Surrogate-model predictions (not first-principles results).

We ran ML-r²SCAN+D3 on a-Te-Si-Se-Ge (26 at.% Si, 25 at.% Se and 14 at.% Ge, balance Te) (remark: a learned potential made the glass) and found that its formation energy is -0.1 eV/atom. We ran ML-r2SCAN meta-GGA on amorphous magnesium aluminum titanium silicon oxide (Al/(Mg+Al+Ti+Si) = 0.29, Ti/(Mg+Al+Ti+Si) = 0.19, Si/(Mg+Al+Ti+Si) = 0.06) (remark: a learned potential made the glass) and found that its formation energy is -3.0 eV/atom. We ran ML-r2SCAN meta-GGA on amorphous S66Al24Sc10 oxynitride with 21% N (remark: a learned potential made the glass) and found that its formation energy is -2.2 eV/atom. When amorphous strontium silicon yttrium oxide (Si/(Sr+Si+Y) = 0.35, Y/(Sr+Si+Y) = 0.19) is calculated with ML-r2SCAN meta-GGA (remark: a learned potential made the glass), the formation energy is -3.3 eV/atom. We ran ML-r2SCAN meta-GGA on amorphous S71Mg17Ti12 oxynitride with 31% N (remark: a learned potential made the glass) and found that its formation energy is -1.8 eV/atom. When amorphous Y89Al11 oxynitride with 5% N is calculated with ML-r2SCAN meta-GGA (remark: a learned potential made the glass), the formation energy is -3.4 eV/atom. We ran ML-r2SCAN meta-GGA on amorphous Ta45Si41Mg14 oxide (remark: a learned potential made the glass) and found that its formation energy is -2.9 eV/atom. When amorphous Ge23Si25Te37S15 is calculated with ML-r²SCAN+D3 (remark: a learned potential made the glass), the formation energy is 0.0 eV/atom. When a-Se-Te-Ga-Si (36 at.% Te, 17 at.% Ga and 4 at.% Si, balance Se) is calculated with ML-r²SCAN+D3 (remark: a learned potential made the glass), the formation energy is -0.2 eV/atom. When amorphous yttrium aluminum silicon oxide (Al/(Y+Al+Si) = 0.28, Si/(Y+Al+Si) = 0.11) is calculated with ML-r2SCAN meta-GGA (remark: a learned potential made the glass), the formation energy is -3.5 eV/atom. We ran ML-r²SCAN+D3 on a-Te-Sb-Ge (24 at.% Sb and 9 at.% Ge, balance Te) (remark: a learned potential made the glass) and found that its formation energy is 0.0 eV/atom. We ran ML-r²SCAN+D3 on a-Sb-Se-Te-Si (30 at.% Se, 15 at.% Te and 8 at.% Si, balance Sb) (remark: a learned potential made the glass) and found that its formation energy is -0.1 eV/atom. When amorphous Si56Zr44 oxynitride with 29% N is calculated with ML-r2SCAN meta-GGA (remark: a learned potential made the glass), the formation energy is -2.5 eV/atom. We ran ML-r2SCAN meta-GGA on amorphous silicon lanthanum oxide (La/(Si+La) = 0.38) (remark: a learned potential made the glass) and found that its formation energy is -3.2 eV/atom. We ran ML-r2SCAN meta-GGA on a-SiAlSrTiON (17.1 at.% Si, 12.2 at.% Al, 9.8 at.% Sr, 1.6 at.% Ti, 46.8 at.% O and 12.5 at.% N) (remark: a learned potential made the glass) and found that its formation energy is -2.7 eV/atom. When amorphous Si17Ga5Se78 is calculated with ML-r²SCAN+D3 (remark: a learned potential made the glass), the formation energy is -0.2 eV/atom. We ran ML-r2SCAN meta-GGA on amorphous Si57Y38Al5 oxide (remark: a learned potential made the glass) and found that its formation energy is -3.3 eV/atom. When a-Ge-In-Si (14 at.% In and 5 at.% Si, balance Ge) is calculated with ML-r²SCAN+D3 (remark: a learned potential made the glass), the formation energy is -0.2 eV/atom. We ran ML-r2SCAN meta-GGA on a-TaSiTiScON (23.4 at.% Ta, 6.92 at.% Si, 1.65 at.% Ti, 0.99 at.% Sc, 46.93 at.% O and 20.11 at.% N) (remark: a learned potential made the glass) and found that its formation energy is -2.3 eV/atom. When a-MgSiON (23.4 at.% Mg, 18.3 at.% Si, 54.8 at.% O and 3.5 at.% N) is calculated with ML-r2SCAN meta-GGA (remark: a learned potential made the glass), the formation energy is -2.8 eV/atom. When amorphous Ga8Te92 is calculated with ML-r²SCAN+D3 (remark: a learned potential made the glass), the formation energy is 0.0 eV/atom. We ran ML-r2SCAN meta-GGA on a-AlON (44.1 at.% Al, 35.2 at.% O and 20.7 at.% N) (remark: a learned potential made the glass) and found that its formation energy is -2.3 eV/atom. When a-S-Ge-Si (17 at.% Ge and 15 at.% Si, balance S) is calculated with ML-r²SCAN+D3 (remark: a learned potential made the glass), the formation energy is -0.4 eV/atom. When amorphous Se70La22Mg8 oxynitride with 26% N is calculated with ML-r2SCAN meta-GGA (remark: a learned potential made the glass), the formation energy is -1.7 eV/atom. We ran ML-r²SCAN+D3 on a-Te-Ga-Si (11 at.% Ga and 10 at.% Si, balance Te) (remark: a learned potential made the glass) and found that its formation energy is 0.0 eV/atom. We ran ML-r2SCAN meta-GGA on amorphous Al53Si40Y4Sr3 oxide (remark: a learned potential made the glass) and found that its formation energy is -3.1 eV/atom. When amorphous Sb49Y40Al11 oxynitride with 15% N is calculated with ML-r2SCAN meta-GGA (remark: a learned potential made the glass), the formation energy is -2.4 eV/atom. We ran ML-r2SCAN meta-GGA on amorphous Si74Sr13Y8Al5 oxide (remark: a learned potential made the glass) and found that its formation energy is -3.1 eV/atom. We ran ML-r²SCAN+D3 on amorphous Se29Si18S53 (remark: a learned potential made the glass) and found that its formation energy is -0.3 eV/atom. When amorphous Sr53As47 oxynitride with 11% N is calculated with ML-r2SCAN meta-GGA (remark: a learned potential made the glass), the formation energy is -2.4 eV/atom. We ran ML-r2SCAN meta-GGA on amorphous aluminum magnesium tantalum silicon oxide (Mg/(Al+Mg+Ta+Si) = 0.3, Ta/(Al+Mg+Ta+Si) = 0.25, Si/(Al+Mg+Ta+Si) = 0.08) (remark: a learned potential made the glass) and found that its formation energy is -3.0 eV/atom. When amorphous Si61Al20La19 oxide is calculated with ML-r2SCAN meta-GGA (remark: a learned potential made the glass), the formation energy is -3.1 eV/atom.